HgZn15Si8O40 (P1) by ML-r2SCAN meta-GGA => formation energy per atom -1.83 eV/atom
cubic Cs2TlInF6 (Fm-3m) by ML-r2SCAN meta-GGA => hole effective mass mh* 1.09 mₑ
tetragonal AgGaPtS4 (I-4), Pt on the Ga site, in the growth regime where the defect forms most readily by ML-r²SCAN with HSE06 band edges (remark: further charges may be stable) => formation energy with the Fermi level at midgap 1.51 eV
orthorhombic CrFe2Ge3 (001) surface (Cmmm) by ML-RPBE => energy of nitrogen adsorption with the revised Perdew–Burke–Ernzerhof (RPBE) functional -0.44 eV
monoclinic Ag2Pd2RhO6 (C2/m) by ML-r2SCAN meta-GGA => incompressibility 97 GPa
orthorhombic TmCo3P2 (011) surface (Pmmn) by ML-r2SCAN meta-GGA => specific surface energy 1.91 J/m^2
Li3V2Ga4 (P63/mmc), (0001) surface by ML-r2SCAN meta-GGA => specific surface energy 0.99 J/m^2
monoclinic Li2Sr2Ca2Ge2Te4S3 (Cm) by ML-r²SCAN+rVV10 (remark: without LO-TO splitting) => top zone-centre optical mode 392 cm-1